Estimates, from a fitted model

ML-estimated energy gap (Sm4(GeS4)3): 2.49 eV